Machine-learning estimates, not calculations

monoclinic HfO2 [P21/c], Be substituting for Hf next to Ba substituting for Hf by surrogate DFT-HSE06 (remark: shallow levels aren't counted) → (0/2-) level relative to the valence band maximum 1.44 eV